Neural-network predictions (not calculations):

1. cubic YSc19Al14Co10 (space group Fm-3m, no. 225): ML-r2SCAN enthalpy of formation -0.4 eV atom⁻¹